CaMg2Sb2(0001)/4H SiC(0001)B interface, coincidence cell 2 | ML-r2SCAN+rVV10 | shortest distance across 2.2 Å
LaYO3(110)/Ta2O5(100) interface | ML-r2SCAN+rVV10 | shortest distance across 1.9 Å